Surrogate-model predictions

With surrogate HSE06, we obtain for the K-Li pair (K_Al–Li_Al) in alpha-Al2O3 a binding energy (positive if they attract) (Fermi level at mid-gap) of -1.34 eV.

Calculations on the Br-F pair (Br_Ge–F_i) in zinc-blende Si0.5Ge0.5 (compositionally ordered alloy) with estimated HSE06 yield a binding energy (positive if they attract) (Fermi level at mid-gap) of 1.4 eV.

With ML-HSE06, we obtain for the Mo-Li pair (Mo_Zn–Li_i) in wurtzite ZnO (remark: shallow levels aren't counted) a transition level below conduction band (+4/+3) of 2.05 eV.

Calculations on the O-Li pair (O_N–Li_i) in BN (F-43m, cubic) with estimated HSE06 yield a binding energy (positive if they attract) (O_N(-1) + Li_i(+1) → O_N–Li_i(0)) of 2.42 eV.

Calculations on the Al-C pair (Al_La–C_La) in hexagonal La2O3 (P-3m1, trigonal) with ML-predicted HSE06 (remark: shallow levels aren't counted) yield a transition level above valence band (+4/+3) of 0.38 eV.

Calculations on Mn on Ga's site next to P on Ga's site in wurtzite GaN (P63mc) with ML-HSE06 yield a binding energy (positive if they attract) (Fermi level at mid-gap) of 1.15 eV.

Calculations on Al on Ti's site next to La on Ti's site in tetragonal SrTiO3 (I4/mcm) with ML-predicted HSE06 yield a binding energy (positive if they attract) (Al_Ti(-1) + La_Ti(-1) → Al_Ti–La_Ti(-2)) of -0.01 eV.

Calculations on Ta-vacancy-assisted migration of Ta-site Zn in rock-salt TaC with estimated r2SCAN yield a migration barrier of 4.35 eV.

Calculations on Fe_i diffusion in diamond-cubic Ge (charge state +2) with ML-predicted r2SCAN yield a migration barrier of 0.4 eV.

Calculations on Ag on Si's site next to In on Si's site in diamond cubic Si (Fd-3m) with ML-predicted HSE06 yield a binding energy (positive if they attract) (between neutral defects) of 1.4 eV.

Calculations on the La-vacancy pair (La_Si–V_N) in β-Si3N4 (P6_3/m, hexagonal) with ML-HSE06 yield a binding energy (positive if they attract) (La_Si(-1) + v_N(+1) → La_Si–v_N(0)) of 3.35 eV.

Calculations on Ta-vacancy-assisted migration of Ta-site Fe in WC-type TaN with surrogate r2SCAN yield a migration barrier of 2.97 eV.

Calculations on Mn migration by the vacancy mechanism in SiC (P63mc) (4H, on Si's site, paired with a vacancy of Si, charge 0) with ML-HSE06 yield a migration barrier of 5.05 eV.

With ML-predicted r2SCAN, we obtain for O-vacancy-assisted migration of O-site C in tetragonal ZrO2 (charge state 0) a migration barrier of 1.47 eV.

Calculations on the vacancy-N pair (V_Hf–N_i) in monoclinic HfO2 (P2_1/c, monoclinic) with ML-estimated HSE06 (remark: shallow levels aren't counted) yield a transition level above valence band (-3/-5) of 4.25 eV.

Calculations on the F-Si pair (F_As–Si_Ga) in zinc-blende GaAs (F-43m, cubic) with estimated HSE06 (remark: shallow levels aren't counted) yield a transition level above valence band (+3/+1) of 0.33 eV.

With estimated HSE06, we obtain for the Be-Ti pair (Be_Mg–Ti_Mg) in B1 MgO (remark: shallow levels aren't counted) a transition level above valence band (+2/+1) of 3.22 eV.

Calculations on C-vacancy-assisted migration of C-site Nb in diamond-cubic C (charge state -1) with surrogate r2SCAN yield a migration barrier of 8.29 eV.

Calculations on the Si-Cu pair (Si_Mo–Cu_i) in molybdenite (MoS2) (P6_3/mmc, hexagonal) with surrogate HSE06 (remark: shallow levels aren't counted) yield a transition level above valence band (0/-1) of 0.18 eV.

Calculations on As on Hf's site next to La on Zr's site in HfZrO4 (Pc) (an ordered alloy) with estimated HSE06 (remark: shallow levels aren't counted) yield a transition level above valence band (-2/-4) of 4.91 eV.

With surrogate HSE06, we obtain for Si on Te's site next to Si on Zn's site in ZnTe (F-43m) a binding energy (positive if they attract) (Si_Te(-2) + Si_Zn(0) → Si_Te–Si_Zn(-2)) of 0.68 eV.

Calculations on Al on Cu's site next to N on O's site in Cu2O (Pn-3m) with ML-predicted HSE06 (remark: shallow levels aren't counted) yield a transition level above valence band (+1/-1) of 1.9 eV.

With ML-predicted HSE06, we obtain for Mn on Al's site next to interstitial Cl in wurtzite AlN (P63mc) (remark: shallow levels aren't counted) a transition level above valence band (0/-1) of 3.65 eV.

Calculations on Zn-vacancy-assisted migration of Zn-site Fe in zinc-blende ZnSe (charge state +1) with estimated HSE06 yield a migration barrier of 1.69 eV.